Estimates for ideal, clean interfaces

[surrogate r²SCAN+rVV10] Mg(0001) on Ta2Si(101) (CuAl2 structure) (remark: this method has passed no lab check, and failed one on pairs that react): ideal work of separation (W_sep) = 2.22 J m⁻²
[surrogate r²SCAN+rVV10] CsS(011) covered by Mo(100) (remark: this method failed a lab check: work of separation): separation work = 1.81 J m⁻²
[surrogate r²SCAN+rVV10] MnPt(101) covered by TiSb₂(110): separation work = 2.65 J m⁻²
[surrogate r²SCAN+rVV10] Li₃TaO₄(001) covered by δ-NbN(100) (remark: this method failed a lab check: work of separation): separation work = 2.44 J m⁻²
[surrogate r²SCAN+rVV10] YCuS₂(100) covered by Nb₂B₃(010) (remark: this method failed a lab check: work of separation): separation work = 1.56 J m⁻²
[surrogate r²SCAN+rVV10] InAs(110) covered by Ti₃InN(110) (remark: this method failed a lab check: work of separation): separation work = 2.6 J m⁻²
[surrogate r²SCAN+rVV10] P213 FeSi(100) on F-43m TiPtGe(100): separation work = 3.63 J m⁻²
[surrogate r²SCAN+rVV10] P-6m2 NbN(10-10) on I4/m Ti4O5(100): separation work = 2.76 J m⁻²